Surrogate-model predictions

KErTe2 (0001) with a Ca2PI (0001) overlayer | ML-predicted r2SCAN+rVV10 | ideal work of separation (W_sep) 0.23 J m-2
YCo5 (10-10) with a NbSi2 (10-10) overlayer | ML-predicted r2SCAN+rVV10 | ideal work of separation (W_sep) 4.79 J m-2
cubic ZnS (100) with a HfW2 (100) overlayer | ML-predicted r2SCAN+rVV10 (remark: this method failed a lab check: work of separation) | ideal work of separation (W_sep) 3.63 J m-2
LiBr (110) with a MgCl2 (0001) overlayer | ML-predicted r2SCAN+rVV10 | ideal work of separation (W_sep) 0.15 J m-2
AcOCl (001) with a Nb4N5 (001) overlayer | ML-predicted r2SCAN+rVV10 (remark: this method failed a lab check: work of separation) | ideal work of separation (W_sep) 0.45 J m-2
PaN (100) with an YPo (100) overlayer | ML-predicted r2SCAN+rVV10 | ideal work of separation (W_sep) 1.11 J m-2
HfH2 (101) with a V3Sn (110) overlayer | ML-predicted r2SCAN+rVV10 | ideal work of separation (W_sep) 3.45 J m-2
I4/mmm SrO2(001) on Fd-3m C(110) | ML-predicted r2SCAN+rVV10 | ideal work of separation (W_sep) 0.52 J m-2
hexagonal YSi2 (10-10) with a PtGe (001) overlayer | ML-predicted r2SCAN+rVV10 | ideal work of separation (W_sep) 2 J m-2
Ti2GaN (0001) with a Rh (111) overlayer | ML-predicted r2SCAN+rVV10 | ideal work of separation (W_sep) 6.3 J m-2
Bi2MoO6 (100) with a SrNbO3 (010) overlayer | ML-predicted r2SCAN+rVV10 (remark: this method failed a lab check: work of separation) | ideal work of separation (W_sep) 1.73 J m-2
Ca4Bi2O (001) with a TiSi2 (111) [Fddd] overlayer | ML-predicted r2SCAN+rVV10 (remark: this method failed a lab check: work of separation) | ideal work of separation (W_sep) 1.04 J m-2
P-43n Ag3PO4(100) on F-43m ZnTe(100) | ML-predicted r2SCAN+rVV10 | ideal work of separation (W_sep) 1.1 J m-2
IrO2 (100) with a Ru2Si (001) overlayer | ML-predicted r2SCAN+rVV10 | ideal work of separation (W_sep) 3.32 J m-2
P4/mmm CuAu(001) on Fm-3m TiN(100) | ML-predicted r2SCAN+rVV10 | ideal work of separation (W_sep) 2.69 J m-2
P63/mmc Cr2AlC(0001) on P6/mmm YB2(11-20) | ML-predicted r2SCAN+rVV10 | ideal work of separation (W_sep) 3.73 J m-2
CoPt (100) with a NdCd (100) overlayer | ML-predicted r2SCAN+rVV10 | ideal work of separation (W_sep) 4.39 J m-2
hexagonal GaN (11-20) with a SnWO4 (010) overlayer | ML-predicted r2SCAN+rVV10 | ideal work of separation (W_sep) 0.85 J m-2
Pnma MoGe2(001) on Pmc21 AlGaN2(010) [wurtzite (10-10)] | ML-predicted r2SCAN+rVV10 (remark: this method failed a lab check: work of separation) | ideal work of separation (W_sep) 2.11 J m-2
Cr (110)/V2O5 (001) interface | ML-predicted r2SCAN+rVV10 (remark: this method failed a lab check: a work of adhesion's change between two substrates) | separation work 2.17 J m-2
LaSn3 (100) with a MgAu (100) overlayer | ML-predicted r2SCAN+rVV10 | ideal work of separation (W_sep) 2.11 J m-2
Ir (110) with a Zn (10-10) overlayer | ML-predicted r2SCAN+rVV10 | ideal work of separation (W_sep) 4.15 J m-2
NbPd3 (001) with a TaIr3 (111) overlayer | ML-predicted r2SCAN+rVV10 | ideal work of separation (W_sep) 5.4 J m-2
Sr3Ti2O7 (001) with a NdScO3 (101) overlayer | ML-predicted r2SCAN+rVV10 | ideal work of separation (W_sep) 1.89 J m-2